Surrogate-model predictions

crystal	space group	case	theory	remark	transition level for 0/-1 relative to the VBM [eV]
monoclinic ZrO2	P21/c	B on Zr's site next to Cl on O's site	ML-estimated HSE06	shallow levels aren't counted	4.92